ML estimates for materials that may not exist (not first-principles results).

ML-HSE06 + SOC run on Hg₀.₅₆₂₅Zn₀.₁₈₇₅Cd₀.₂₅Te/Hg₀.₀₆₂₅Cd₀.₄₃₇₅Mg₀.₅Te interface, (001) orientation, at the in-plane lattice constant of CdTe (remark: this method failed a lab check) finished: hole barrier from the first layer into the second = 0.58 eV
ML-r²SCAN+rVV10 with HSE06 band edges run on germanium monosulfide (space group Pnma, #62), Sb_Ge defect, Δμ at the growth limit of lowest defect ΔHf (remark: further charges may be stable) finished: formation energy with Fermi level in mid gap = 0.71 eV
ML-HSE06 + SOC run on In₀.₃₇₅Al₀.₃₁₂₅Ga₀.₃₁₂₅Sb/GaP₀.₃₁₂₅As₀.₆₈₇₅ interface, (110) orientation, at the in-plane lattice constant of GaSb (remark: this method failed a lab check) finished: hole barrier from the first layer into the second = 0.38 eV
an ML model of a learned potential run on glassy Ga₁₅Bi₈Te₄₄Se₃₃ (at.%) finished: density = 5.29 g/cm³
ML-r2SCAN run on BaHf₄Mg₃O₁₂ (barium hafnium magnesium oxide) (space group P3̄, #147) finished: electronic permittivity = 3.86
ML-r2SCAN run on CsPuNbO₆ (cesium plutonium niobium oxide) (space group Imma, #74) finished: formation energy = -2.75 eV per atom
ML-r²SCAN on a learned potential's paths run on Zr5HfPt5 (space group C2/m), Pt migration by the vacancy mechanism, path: the easiest finished: migration barrier = 1.91 eV
ML-r²SCAN+rVV10 run on C8H8N2OS (space group P-1) finished: mean electron effective mass = 5.0 electron masses
ML-r²SCAN+U run on SrZnAs₂O₇ (space group P2₁/c, #14), for T = 300 K finished: isotopically pure lattice thermal conductivity = 2.18 W/(m K)
ML-r2SCAN run on AgZnGaTe3 (space group Cm) finished: bulk modulus = 47.0 GPa
ML-HSE06 + SOC run on In0.3125Al0.3125Ga0.375As0.4375Sb0.5625/GaAs0.25P0.75 on GaP(110) (remark: this method failed a lab check) finished: electron barrier from the first layer into the second = 0.70 eV
ML-r2SCAN run on YMn₄B₄ (yttrium manganese boride) (space group P4₂/nmc, #137) finished: resistivity at 300 K = 80 μΩ cm
ML-r2SCAN run on HfBe₄Ni₄Pd intermetallic (space group I4/mmm, #139), (107) facet finished: adsorption energy of HCOO by r2SCAN = -3.21 eV
ML-r2SCAN run on ScAg2 (space group I4/mmm), neutral Ag vacancy, Ag-rich finished: formation energy = 1.26 eV
ML-HSE06 + SOC run on Hg₀.₁₂₅Cd₀.₈₇₅Se₀.₁₂₅Te₀.₈₇₅/Mg₀.₃₁₂₅Cd₀.₆₈₇₅Te interface, (110) orientation, at the in-plane lattice constant of CdTe (remark: this method failed a lab check) finished: hole barrier from the first layer into the second = 0.22 eV
ML-r2SCAN run on CuRb₅Se₈ (copper rubidium selenide) (space group P4̄2m, #111) finished: mean lattice thermal conductivity with one isotope of each element at 300 K by the Boltzmann equation in r2SCAN = 0.47 W/(m K)
ML-r2SCAN run on In2VO4(AsO4) (space group Pmmn) finished: hole mass = 3.18 m_e
ML-r2SCAN run on SrHfTe₃ (strontium hafnium telluride) (space group P1, #1) finished: electronic permittivity by r2SCAN = 10.4
ML-r2SCAN run on crystalline TaPdN2 on amorphous Al2O3 with 2 O/nm² between them (remark: a learned potential made the glass) finished: unrelaxed work of separation = 2.51 J/m²
ML-r²SCAN+rVV10 run on ScGaCu₂Si₂Se₈ (100) (space group I4̄, #82) finished: surface energy = 0.49 J/m²
ML-r2SCAN run on RbAgS (space group P4/nmm) finished: static dielectric constant = 11.8
ML-r2SCAN run on Ga₂Si (gallium silicide) (space group P2/c, #13), neutral V_Ga defect, Ga-rich finished: formation energy = 0.76 eV
ML-r²SCAN+rVV10 run on single-layer WSi₂N₄ supported on Cu(111) finished: unrelaxed work of separation = 0.45 J/m²
ML-r²SCAN+rVV10 run on cubic K₂SiF₆(111) with a monoclinic HfTe₃(001) overlayer (remark: this method failed a lab check) finished: work of separation = 0.20 J/m²